# Machine-learning estimates for materials that may not exist

ML-r²SCAN+rVV10 gives Sc<sub>2</sub>C (0001)/ScF<sub>3</sub> (110) (remark: this method failed a lab check) a work of separation of 1.68 J m⁻².
ML-r²SCAN+rVV10 gives Pt (110)/AlSb (110) (remark: this method failed a lab check) a work of separation of 3.56 J m⁻².
ML-r²SCAN+rVV10 predicts that F-43m AlAs(110) on Pnma La2TiO5(100), fit 3 (remark: this method failed a lab check) has a work of separation of 1.78 J m⁻².
ML-r²SCAN+rVV10 gives P4/mcc TaTe4(100) on Fm-3m NaCl(100), fit 2 (remark: this method failed a lab check) a work of separation of 0.19 J m⁻².
ML-r²SCAN+rVV10 predicts that Pd<sub>3</sub>Te<sub>2</sub> (010)/HfO<sub>2</sub> (010) (Pbca) (remark: this method failed a lab check) has a work of separation of 0.96 J m⁻².
ML-r²SCAN+rVV10 gives I4/mcm TlInTe2(110) on Im-3m W(110) (remark: this method failed a lab check) a work of separation of 1.68 J m⁻².
ML-r²SCAN+rVV10 predicts that YGe<sub>3</sub> (010)/BaNbO<sub>3</sub> (100) (remark: this method failed a lab check) has a work of separation of 2.21 J m⁻².
ML-r²SCAN+rVV10 gives rhombohedral Ga<sub>2</sub>O<sub>3</sub> (01-12)/SrCl<sub>2</sub> (111) (remark: this method failed a lab check) a work of separation of 0.66 J m⁻².
ML-r²SCAN+rVV10 predicts that C2/m NbSb2(10-1) on Pm-3m ZrSn3(111) (remark: this method failed a lab check) has a work of separation of 1.01 J m⁻².
ML-r²SCAN+rVV10 gives KBr (110)/InTaO<sub>4</sub> (110) (remark: this method failed a lab check) a work of separation of 0.54 J m⁻².
ML-r²SCAN+rVV10 gives TbAs (100)/YF<sub>3</sub> (111) (remark: this method failed a lab check) a work of separation of 0.88 J m⁻².
ML-r²SCAN+rVV10 predicts that HgIn (01-12)/InGaSb<sub>2</sub> (001) [zincblende (100)] (remark: this method failed a lab check) has a work of separation of 0.86 J m⁻².
ML-r²SCAN+rVV10 gives CuBSe<sub>2</sub> (103)/CaO (100) (remark: this method failed a lab check) a work of separation of 0.46 J m⁻².
ML-r²SCAN+rVV10 gives HfB<sub>2</sub> (10-11)/Mn<sub>2</sub>Au (110) (remark: this method failed a lab check) a work of separation of 3.19 J m⁻².
ML-r²SCAN+rVV10 gives Immm Na2PtO2(010) on F-43m InP(110) (remark: this method failed a lab check) a work of separation of 0.78 J m⁻².
ML-r²SCAN+rVV10 predicts that Mo (111)/Ir (100) (remark: this method failed a lab check) has a work of separation of 5.55 J m⁻².
ML-r²SCAN+rVV10 predicts that SrBi<sub>2</sub>O<sub>4</sub> (100)/K<sub>2</sub>O (111) (remark: this method failed a lab check) has a work of separation of 0.28 J m⁻².
ML-r²SCAN+rVV10 predicts that Ba<sub>2</sub>ZnAs<sub>2</sub> (010)/SrSe (100) (remark: this method failed a lab check) has a work of separation of 0.56 J m⁻².
ML-r²SCAN+rVV10 gives NbRuSb (100)/GaAs (110) (remark: this method failed a lab check) a work of separation of 1.68 J m⁻².
ML-r²SCAN+rVV10 predicts that FeNi (100)/Ge (110), lattice match 2 (remark: this method failed a lab check) has a work of separation of 3.22 J m⁻².
ML-r²SCAN+rVV10 gives PtSb (10-10)/Ar (100) (remark: this method failed a lab check) a work of separation of 0.14 J m⁻².
ML-r²SCAN+rVV10 predicts that CdP<sub>2</sub> (010)/AlInAs<sub>2</sub> (100) [zincblende (110)] (remark: this method failed a lab check) has a work of separation of 1.00 J m⁻².
ML-r²SCAN+rVV10 gives BaTe (100)/TaN (11-20) (P-62m) (remark: this method failed a lab check) a work of separation of 0.72 J m⁻².
ML-r²SCAN+rVV10 predicts that In (110)/ScAl<sub>3</sub>N<sub>4</sub> (010) [wurtzite (11-20)] (remark: this method failed a lab check) has a work of separation of 0.97 J m⁻².
ML-r²SCAN+rVV10 predicts that Pd<sub>3</sub>Te<sub>2</sub> (110)/CaGeN<sub>2</sub> (001) (remark: this method failed a lab check) has a work of separation of 1.77 J m⁻².
ML-r²SCAN+rVV10 predicts that YGe<sub>3</sub> (010)/Ru (0001), lattice match 2 (remark: this method failed a lab check) has a work of separation of 4.17 J m⁻².
ML-r²SCAN+rVV10 gives As (0001)/PdAs<sub>2</sub> (100) (remark: this method failed a lab check) a work of separation of 0.66 J m⁻².
ML-r²SCAN+rVV10 gives HfMo<sub>2</sub> (110)/CuAl<sub>2</sub> (101) (remark: this method failed a lab check) a work of separation of 4.11 J m⁻².
ML-r²SCAN+rVV10 gives BeSe (100)/Cu<sub>3</sub>TaSe<sub>4</sub> (110) (remark: this method failed a lab check) a work of separation of 0.81 J m⁻².
ML-r²SCAN+rVV10 predicts that Au (110)/RhTe (10-10) (remark: this method failed a lab check) has a work of separation of 1.48 J m⁻².
ML-r²SCAN+rVV10 predicts that Mg<sub>2</sub>Ge (111)/hexagonal GaN (11-20) (remark: this method failed a lab check) has a work of separation of 1.37 J m⁻².
ML-r²SCAN+rVV10 predicts that YNi<sub>2</sub> (111)/LaCuO<sub>2</sub> (01-12) (remark: this method failed a lab check) has a work of separation of 2.00 J m⁻².